Output of a DFT surrogate for materials that may not exist:

We ran ML-r²SCAN with HSE06 band edges on Zr_{Lu} in Lu2(CO3)3 (I213, No. 199) (defect formation energy minimized over growth conditions) (remark: further charges may be stable) and found that its formation energy for EF in the middle of the band gap is 0.86 eV.